According to ML-r²SCAN+rVV10, melt-quenched amorphous Lu37.6B2.4O60 (remark: a learned potential made the glass) has an energy of formation ΔE_f of -3.63 eV atom⁻¹.